# Neural-network predictions for possibly hypothetical materials (not simulated directly)

ML-r²SCAN+rVV10 run on amorphous Ge82Co11Zr7 oxide (remark: a learned potential made the glass) finished: Young's modulus = 48.9 GPa
an ML model of the study of a defect (r²SCAN+rVV10, against HSE06's band edges) run on Au2AsS2 (space group C2/m), interstitial Li (remark: further charges may be stable) finished: defect's formation energy in mid-gap, under the growth that favours it = 0.69 eV
ML-r2SCAN run on Sr₅AuIn₄ (space group Cmmm, no. 65) finished: shear modulus = 17.8 GPa
ML-r²SCAN with HSE06 band edges run on interface between TaPd₃ and Ge(100) (remark: this method failed a lab check) finished: electron barrier = 0.58 eV
ML-r2SCAN run on Mg₃Ga₂ (space group R3̄m, no. 166), (011̄2) face finished: work function = 3.70 eV
ML-r²SCAN+rVV10 run on amorphous Sn79N21 oxide (remark: a learned potential made the glass) finished: density = 6.05 g/cm³
ML-r²SCAN with HSE06 band edges run on LaNbO₄ (space group C2/c, no. 15), erbium-for-lanthanum substitution, in the growth environment that most promotes this defect (remark: further charges may be stable) finished: formation energy with Fermi level in mid gap = 0.40 eV
ML-r²SCAN+rVV10 run on In₂GeS (space group I4̄2d, no. 122) finished: mean linear thermal expansion at 300 K = 6.6 ppm/K
ML-r²SCAN+rVV10 with HSE06 band edges run on monolayer SnSe₂ supported on Ta(111) (remark: this method failed a lab check) finished: electron barrier = 0.37 eV
ML-r2SCAN run on BaTi21Be8SiB35 (space group Pmm2) finished: plasma frequency = 2.76 eV
ML-r²SCAN+rVV10 with HSE06 band edges run on monolayer MoSi₂N₄ supported on Pd(100) (remark: this method failed a lab check) finished: electron barrier = 0.50 eV
ML-r2SCAN run on Y₄Rh₇Ge₆ (space group I4/mmm, no. 139) finished: bulk modulus = 145 GPa
ML-r²SCAN+U and HSE06 run on Ba₂YFe₃Se₈ (space group P4/mmm, no. 123) finished: static dielectric constant = 14.7
ML-r²SCAN+rVV10 with HSE06 band edges run on Pt(111) on Li3PO4(110) (lithiophosphate structure) finished: electron barrier = 5.42 eV
an ML model of a dielectric-dependent hybrid + spin-orbit coupling run on Ba₀.₅Pb₀.₅ZrO₃/PbSnO₃ heterojunction, pseudomorphic on Sr₀.₅Pb₀.₅HfO₃(001) (remark: this method failed a lab check) finished: hole barrier from the first layer into the second = 0.08 eV
ML-r2SCAN run on Th₁₀Zr₅TiO₃₂ (space group P2, no. 3) finished: electronic permittivity by r2SCAN = 4.66
ML-r²SCAN+rVV10 run on Zr₂Ti₂Ge₅Mo₅P₇S₁₄ (space group R3m, no. 160) finished: shear modulus = 34.9 GPa
ML-r²SCAN+rVV10 run on Re-terminated ReB₂(0001) (rhenium diboride structure)/CuPd(110) interface (remark: this method failed a lab check) finished: work of separation = 4.42 J/m²
ML-r2SCAN run on Hf₂NbAu (space group Fm3̄m, no. 225), (110) face finished: work function = 4.29 eV
ML-r2SCAN run on Mo in Pd at 600 K finished: free energy of segregation to grain boundaries = -0.17 eV
ML-r²SCAN+rVV10 run on monolayer α-In₂Se₃ (octahedral In down) supported on Cd(101̄0) finished: unrelaxed work of separation = 0.52 J/m²
ML-r²SCAN+rVV10 with HSE06 band edges run on ZrTe(112̄0)/BeTe(110) (remark: this method failed a lab check) finished: electron barrier = 1.20 eV
ML-r2SCAN run on HfGa₃N₄ (space group P4̄m2, no. 115), (102) face finished: surface energy = 1.20 J/m²
ML-r2SCAN run on interface between YGe and ZnO(0001) finished: interface energy = -4.93 J/m²